# Machine-learning estimates for real and hypothetical materials

ML-r2SCAN with HSE06 band edges run on NbCrN/InGaAs2(001) (remark: this method failed a lab check) finished: Schottky barrier to the conduction band = -0.2 eV
ML-r2SCAN with HSE06 band edges run on YGe/O-terminated diamond(100) (remark: this method failed a lab check) finished: Schottky barrier to the conduction band = 3.9 eV
ML-r2SCAN with HSE06 band edges run on Ca2N/H-terminated diamond(111) (remark: this method failed a lab check) finished: Schottky barrier to the conduction band = 3.8 eV
ML-r2SCAN with HSE06 band edges run on Mg2Er/InAs(110) (remark: this method failed a lab check; 4f levels left out) finished: Schottky barrier to the conduction band = -0.6 eV